Estimates from a network trained on simulations for possibly hypothetical materials (not first-principles results):

formula & space group & functional & E_vac − E_VBM [eV] \\
\hline
C9H7NOS2(010) slab & P21/c, No. 14 & ML-r2SCAN & 5.11 \\
NaGe3AsP2(101) slab & Pnma, No. 62 & ML-r²SCAN+rVV10 & 4.36 \\
SnTiZn2N4(010) slab & Pmn21, No. 31 & ML-r2SCAN & 5.76 \\
PdMgS4(001) slab & P212121, No. 19 & ML-r2SCAN & 5.71 \\